Rough figures, taken from calculations and perturbed at random

{"compound": "α-Al2O3", "system": "vacant aluminum site complexed with a vacant oxygen site", "method": "approximate hybrid DFT (HSE06)", "remark": "v_Al can rearrange into a lower defect", "binding energy (positive if they attract) (v_Al(-3) + v_O(+2) → v_Al–v_O(-1)) [eV]": 3.35}
{"compound": "cubic Y2O3", "space_group": "Ia-3", "system": "Ca on Y's site next to Hf on Y's site", "method": "approximate hybrid DFT (HSE06)", "binding energy (positive if they attract) (Ca_Y(0) + Hf_Y(+1) → Ca_Y–Hf_Y(+1)) [eV]": 0.19}
{"compound": "diamond cubic Si", "space_group": "Fd-3m", "system": "substitutional bismuth complexed with substitutional bismuth", "method": "approximate hybrid DFT (HSE06)", "binding energy (positive if they attract) (Fermi level at the valence band's top) [eV]": -0.62}
{"compound": "2H-WSe2", "system": "vacant selenium site complexed with a vacant tungsten site", "method": "approximate hybrid DFT (HSE06)", "remark": "a lower state of v_Se–v_W(-1) may be missing", "binding energy (positive if they attract) (v_Se(0) + v_W(-1) → v_Se–v_W(-1)) [eV]": 2.09}
{"compound": "4H-SiC", "space_group": "P63mc", "system": "chlorine substitutional on carbon complexed with a nitrogen substitutional on carbon", "method": "approximate hybrid DFT (HSE06)", "binding energy (positive if they attract) (Fermi level at the conduction band's bottom) [eV]": 0.62}
{"compound": "baddeleyite (ZrO2)", "system": "gallium substitutional on zirconium complexed with a niobium substitutional on zirconium", "method": "approximate hybrid DFT (HSE06)", "binding energy (positive if they attract) (between neutral defects) [eV]": 3.33}
{"compound": "ordered Hf0.5Zr0.5O2", "space_group": "Pc", "system": "aluminum substitutional on hafnium complexed with a silicon substitutional on hafnium, ordered alloy structure", "method": "approximate hybrid DFT (HSE06)", "binding energy (positive if they attract) (Al_Hf(0) + Si_Hf(0) → Al_Hf–Si_Hf(0)) [eV]": 0.7}
{"compound": "sinoite (Si2N2O)", "system": "nitrogen-on-oxygen antisite complexed with a nitrogen-on-oxygen antisite", "method": "approximate hybrid DFT (HSE06)", "binding energy (positive if they attract) (N_O(+1) + N_O(+1) → N_O–N_O(+2)) [eV]": 2.81}
{"compound": "monoclinic HfO2", "space_group": "P21/c", "system": "aluminum substitutional on hafnium complexed with fluorine at an interstitial site", "method": "approximate hybrid DFT (HSE06)", "remark": "Al_Hf–F_i(0) can rearrange into a lower defect; Al_Hf–F_i can rearrange into a lower defect; the host may rearrange around F_i(0); F_i can rearrange into a lower defect", "binding energy (positive if they attract) (Al_Hf(0) + F_i(0) → Al_Hf–F_i(0)) [eV]": 2}
{"compound": "cubic diamond (C)", "system": "substitutional sulfur complexed with substitutional sulfur", "method": "approximate hybrid DFT (HSE06)", "binding energy (positive if they attract) (S_C(-1) + S_C(0) → S_C–S_C(-1)) [eV]": 2.98}
{"compound": "β-Ga2O3", "space_group": "C2/m", "system": "C on O's site next to Zn on Ga's site", "method": "approximate hybrid DFT (HSE06)", "remark": "the host may rearrange around C_O–Zn_Ga(+5); C_O–Zn_Ga(+5) may not be converged", "binding energy (positive if they attract) (C_O(+4) + Zn_Ga(+1) → C_O–Zn_Ga(+5)) [eV]": 4.54}
{"compound": "wurtzite ZnO", "space_group": "P63mc", "system": "S on O's site next to Sn on Zn's site", "method": "approximate hybrid DFT (HSE06)", "binding energy (positive if they attract) (S_O(0) + Sn_Zn(+1) + e⁻ → S_O–Sn_Zn(0)) [eV]": -0.25}
{"compound": "wurtzite GaN", "space_group": "P63mc", "system": "As on N's site next to a vacancy of N", "method": "approximate hybrid DFT (HSE06)", "binding energy (positive if they attract) (As_N(0) + v_N(+3) → As_N–v_N(+3)) [eV]": 0.18}
{"compound": "alpha-quartz SiO2", "system": "carbon substitutional on silicon complexed with a germanium substitutional on silicon", "method": "approximate hybrid DFT (HSE06)", "remark": "the host may rearrange around C_Si–Ge_Si(-2)", "binding energy (positive if they attract) (C_Si(0) + Ge_Si(-1) + e⁻ → C_Si–Ge_Si(-2)) [eV]": 2.06}
{"compound": "O4 Si1 Zr1", "space_group": "I41/amd", "system": "phosphorus substitutional on silicon complexed with a phosphorus substitutional on silicon", "method": "approximate hybrid DFT (HSE06)", "binding energy (positive if they attract) (P_Si(+1) + P_Si(+1) → P_Si–P_Si(+2)) [eV]": 0.27}
{"compound": "cubic In2O3", "system": "tin substitutional on indium complexed with a tungsten substitutional on indium", "method": "approximate hybrid DFT (HSE06)", "binding energy (positive if they attract) (Fermi level at mid-gap) [eV]": -1.22}
{"compound": "2H-AlN", "system": "beryllium substitutional on aluminum complexed with a vacant aluminum site", "method": "approximate hybrid DFT (HSE06)", "remark": "Be_Al–v_Al can rearrange into a lower defect; v_Al can rearrange into a lower defect", "binding energy (positive if they attract) (Be_Al(0) + v_Al(0) → Be_Al–v_Al(0)) [eV]": 0.63}
{"compound": "diamond-cubic Ge", "space_group": "Fd-3m", "system": "substitutional arsenic complexed with substitutional phosphorus", "method": "approximate hybrid DFT (HSE06)", "binding energy (positive if they attract) (As_Ge(+1) + P_Ge(+1) → As_Ge–P_Ge(+2)) [eV]": -0.75}
{"compound": "anatase (TiO2)", "system": "nitrogen substitutional on oxygen complexed with hydrogen at an interstitial site", "method": "approximate hybrid DFT (HSE06)", "binding energy (positive if they attract) (between neutral defects) [eV]": 2.65}
{"compound": "Hf1 O4 Si1", "space_group": "I41/amd", "system": "fluorine substitutional on oxygen complexed with a phosphorus substitutional on silicon", "method": "approximate hybrid DFT (HSE06)", "binding energy (positive if they attract) (F_O(+1) + P_Si(+1) → F_O–P_Si(+2)) [eV]": -1.24}
{"compound": "β-Si3N4", "space_group": "P63/m", "system": "Ge on Si's site next to a vacancy of N", "method": "approximate hybrid DFT (HSE06)", "binding energy (positive if they attract) (Ge_Si(-2) + v_N(-1) → Ge_Si–v_N(-3)) [eV]": 1.17}
{"compound": "Ga1 In1 O4 Zn1", "space_group": "P2/m", "system": "gallium-on-zinc antisite complexed with an oxygen self-interstitial, ordered alloy structure", "method": "approximate hybrid DFT (HSE06)", "binding energy (positive if they attract) (Ga_Zn(+1) + O_i(-2) → Ga_Zn–O_i(-1)) [eV]": 1.22}
{"compound": "ZB GaAs", "system": "tin substitutional on gallium complexed with hydrogen at an interstitial site", "method": "approximate hybrid DFT (HSE06)", "binding energy (positive if they attract) (Sn_Ga(+1) + H_i(+1) → Sn_Ga–H_i(+2)) [eV]": -0.04}
{"compound": "rhombohedral perovskite LaAlO3", "system": "hafnium substitutional on aluminum complexed with a vacant aluminum site", "method": "approximate hybrid DFT (HSE06)", "binding energy (positive if they attract) (between neutral defects) [eV]": 4.21}
{"compound": "hexagonal BN", "system": "aluminum substitutional on boron complexed with a boron-on-nitrogen antisite", "method": "approximate hybrid DFT (HSE06)", "binding energy (positive if they attract) (Al_B(0) + B_N(-2) → Al_B–B_N(-2)) [eV]": 0.3}
{"compound": "tetragonal GeO2", "system": "arsenic substitutional on germanium complexed with a vacant germanium site", "method": "approximate hybrid DFT (HSE06)", "remark": "As_Ge–v_Ge(+1) can rearrange into a lower defect; the host may rearrange around As_Ge–v_Ge(+1); As_Ge–v_Ge can rearrange into a lower defect; v_Ge(0) can rearrange into a lower defect; the host may rearrange around v_Ge(0); v_Ge can rearrange into a lower defect", "binding energy (positive if they attract) (As_Ge(+1) + v_Ge(0) → As_Ge–v_Ge(+1)) [eV]": 0.72}